Estimated by a model fitted to DFT

When the TaN(112̄0) [P6̄m2]/rhombohedral MgPdF₆(011̄2) interface is calculated with ML-predicted r2SCAN+rVV10 (remark: this method failed a lab check: work of separation), the work of separation per unit area is 4.94 J/m2.